MnLi2PdN in P4/mmm | ML-r2SCAN | interband ε2 (2 eV) 12.9
La2In3ScTe6 in C2/m, #12 | ML-r²SCAN+rVV10 | interband ε2 (2 eV) 5.25